a (3 1 3)-oriented ordered TlInSe₀.₅S₁.₅ surface in Fmm2 was studied in ML-r2SCAN+rVV10, where its γ_surf equals 0.44 J/m². Within ML-r2SCAN, a (0 0 1)-oriented LaPdIn₂ surface in Cmcm is found to have a γ_surf of 1.04 J/m². Within ML-r2SCAN, a (011̄2)-oriented BaZrF₆ surface in R3̄m is found to have a γ_surf of 0.36 J/m². a (0 1 0)-oriented ordered Zn₄SiTe₃Se₂.₅S₀.₅ surface in Cc was studied in ML-r2SCAN, where its γ_surf equals 0.38 J/m². Within ML-r2SCAN, a (0 2 3)-oriented Zr₄GeN₂ surface in Cmcm is found to have a γ_surf of 1.84 J/m². Within ML-r2SCAN, a (1 2 0)-oriented Zr₇Nb₁₄Al₆Ga₇Ru₃₃Rh surface in Pmn2₁ is found to have a γ_surf of 2.66 J/m². a (0 1 0)-oriented RbNaCoMnSe₃ surface in C2/m was studied in ML-r2SCAN, where its γ_surf equals 0.32 J/m². Within ML-r2SCAN, the (103) surface of TlYW2O8 in I-4 is found to have a γ_surf of 0.49 J/m². Within ML-r2SCAN, a (2 1 0)-oriented ordered Hf₀.₅Zr₀.₅Ru surface in P4/mmm is found to have a γ_surf of 2.66 J/m². Within ML-r2SCAN, a (112̄0)-oriented LaRhAs₂ surface in R3̄m is found to have a γ_surf of 1.01 J/m². Within ML-r2SCAN, the (103) surface of Sr16PS15 in P4/mmm is found to have a γ_surf of 0.53 J/m². Within ML-r2SCAN, a (0 1 1)-oriented LiGeIrS₃ surface in Cmcm is found to have a γ_surf of 0.47 J/m².